{"formula": "monoclinic Al2BeGeN4", "sg": "Pc", "case": "(010) slab", "xc": "ML-r²SCAN+rVV10", "surface energy [J/m^2]": 2.4}
{"formula": "monoclinic BiBS3O12", "sg": "C2/c", "case": "(010) slab", "xc": "ML-r2SCAN meta-GGA", "surface energy [J/m^2]": 0.3}
{"formula": "trigonal GaCu2Pd3", "sg": "P-3m1", "case": "(01-11) slab", "xc": "ML-r2SCAN meta-GGA", "surface energy [J/m^2]": 1.6}
{"formula": "trigonal Hf2InAuN4", "sg": "P3m1", "case": "(11-20) slab", "xc": "ML-r2SCAN meta-GGA", "surface energy [J/m^2]": 1.5}
{"formula": "SnGeSi2", "sg": "P-3", "case": "(0001) surface", "xc": "ML-r2SCAN meta-GGA", "surface energy [J/m^2]": 0.9}
{"formula": "monoclinic AuAgSb4", "sg": "P2/m", "case": "(11-1) slab", "xc": "ML-r²SCAN+rVV10", "surface energy [J/m^2]": 0.6}
{"formula": "Y4RhSe2S", "sg": "P2/m", "case": "(101) surface", "xc": "ML-r²SCAN+rVV10", "surface energy [J/m^2]": 1.0}
{"formula": "tetragonal VTi4C5", "sg": "I4/m", "case": "(231) slab", "xc": "ML-r2SCAN meta-GGA", "surface energy [J/m^2]": 1.6}
{"formula": "Mg6Pb2Ge", "sg": "Immm", "case": "(107) surface", "xc": "ML-r2SCAN meta-GGA", "surface energy [J/m^2]": 0.6}
{"formula": "orthorhombic Hf2PtO5", "sg": "Cmcm", "case": "(023) slab", "xc": "ML-r2SCAN meta-GGA", "surface energy [J/m^2]": 1.1}
{"formula": "orthorhombic Zn3Pd13", "sg": "Amm2", "case": "(010) slab", "xc": "ML-r2SCAN meta-GGA", "surface energy [J/m^2]": 1.6}
{"formula": "NaYMgF6", "sg": "P3", "case": "(10-10) surface", "xc": "ML-r2SCAN meta-GGA", "surface energy [J/m^2]": 0.8}
{"formula": "SrCu2As2", "sg": "P4/nmm", "case": "(102) surface", "xc": "ML-r2SCAN meta-GGA", "surface energy [J/m^2]": 0.7}
{"formula": "Zn2MnO4", "sg": "I41/acd", "case": "(110) surface", "xc": "ML-r²SCAN+U", "surface energy [J/m^2]": 1.2}
{"formula": "monoclinic SrH2P2O7", "sg": "P21/c", "case": "(100) slab", "xc": "ML-r2SCAN meta-GGA", "surface energy [J/m^2]": 0.4}
{"formula": "hexagonal Au3AlZr5", "sg": "P63/mcm", "case": "(11-24) slab", "xc": "ML-DFT (PBEsol)", "surface energy [J/m^2]": 1.9}